Values estimated by a neural network for known or invented materials (not calculations):

| Compound | Symmetry | Functional | Remark | Result |
|---|---|---|---|---|
| orthorhombic HfYPtCu | Amm2 | ML-r2SCAN | - | −Re(ε)/Im(ε) at a wavelength of 633 nm 0.38 |
| trigonal Sr$_{9}$Be$_{17}$MnO$_{27}$ | P3m1 | ML-r2SCAN0 | - | largest site-resolved magnetic moment 4.1 μ_B |
| Au (111) deposited on Ti$_{2}$N (101) | - | ML-r2SCAN+rVV10 | this method failed a lab check | adhesion energy W$_{ad}$ (capped at twice the metal's surface energy) 2.44 J/m² |
| trigonal Fe$_{4}$CoIr$_{7}$ | P$\bar{3}$m1 | ML-r2SCAN | - | density of states at the Fermi level 0.91 per eV per atom |
| Sc2MgGa2 | P4/mbm | ML-r2SCAN | - | widest gap in the phonon density of states 2 cm⁻¹ |
| Cu2SeO4 | Fddd | ML-r2SCAN+SOC | - | valence-band spin splitting Δ$_{v}$ 0.00 meV |
| tetragonal CaThN$_{2}$ | P4/nmm | ML-r2SCAN | - | estimated ∂E$_{g}$/∂(ln V) 3.28 eV |
| Sn14ZrC | P-3m1 | ML-r2SCAN | - | v$_{F}$,rms 5.53 ×10⁵ m/s |
| Ca2NiAu | Pmma | ML-r2SCAN | - | net spin moment 0.001 μ_B/atom |
| tetragonal Y$_{2}$Pt$_{2}$Sn | P4/mbm | ML-r2SCAN | - | R at λ = 550 nm 48.9 % |
| orthorhombic ErLuGa$_{10}$Ir$_{6}$ | Pnma | ML-r2SCAN | - | imaginary part of the interband dielectric function at 1.5 eV 18.8 |
| monoclinic Ir(PO$_{4}$)F | C2/c | ML-r2SCAN+SOC | - | coefficient α of the SOC-induced valence-band spin splitting 0.0000 eV Å |